formula	space group	case	functional	remark	result
Fm-3m TbN(100) on P42/mnm SnO2(100), fit 3	-	-	ML-r2SCAN+rVV10	this method failed a lab check	ideal work of separation (W_sep) 0.93 J/m2
orthorhombic PCuTe₂	Pnma	P-on-Te antisite, in the growth that favours it most	ML-r2SCAN+rVV10 with HSE06 band edges	further charges may be stable	E_form (E_F at midgap) 0.51 eV
Hf(0001) [P6₃/mmc]/Cu₃VS₄(110) [P-43m]	-	-	ML-r2SCAN+rVV10 with HSE06 band edges	this method failed a lab check	n-type SBH 0.55 eV
monoclinic Sr₂PtTiSi₂O₁₀	Pc	neutral O vacancy defect, O-rich	ML-r²SCAN	-	formation energy 2.08 eV